GeSn (6.25% Sn)–MgS heterointerface, strained to Si$_{0.375}$Ge$_{0.625}$ (001) by ML-HSE06 with spin–orbit coupling (remark: this method failed a lab check) -> valence-band edge of Ge$_{0.9375}$Sn$_{0.0625}$ above that of MgS 2.54 eV
β-(Al$_{0.375}$Ga$_{0.625}$)$_2$O$_3$–β-AlGaO$_3$ heterointerface, strained to β-Al$_{1.25}$Ga$_{0.75}$O$_3$ ($\bar{2}$01) by an ML model of a dielectric-dependent hybrid with spin–orbit coupling (remark: this method failed a lab check) -> conduction-band edge of β-AlGaO$_3$ above that of β-Al$_{0.75}$Ga$_{1.25}$O$_3$ 0.28 eV
melt-quenched amorphous Al$_{0.55}$Zr$_{0.26}$Y$_{0.19}$O$_{1.63}$ by ML-r²SCAN with HSE06's shift (remark: a learned potential made the glass; this method failed a lab check) -> estimated band gap energy by the Tauc method 5.54 eV
1L-Bi$_2$Se$_3$ in contact with Zn (10$\bar{1}$0) by ML-r²SCAN+rVV10 -> unrelaxed work of adhesion 0.42 J/m2
O$_{12}$H$_{28}$N$_6$NiS$_2$ (space group P1) by ML-r²SCAN+rVV10 -> electron effective mass m* 20.8 m_e
melt-quenched amorphous Te$_{0.54}$Ge$_{0.2}$Sb$_{0.14}$As$_{0.12}$ by ML-r²SCAN (remark: a learned potential made the glass) -> static relative permittivity 30.4
melt-quenched amorphous In$_{0.59}$Si$_{0.21}$Zr$_{0.2}$O$_{1.7}$ by ML-r²SCAN+rVV10 (remark: a learned potential made the glass) -> density 5.63 g/cm3
FrAg$_2$CuSe$_2$ (1 0 0) (space group C2/m) by ML-r²SCAN -> ionization potential (IP) 3.99 eV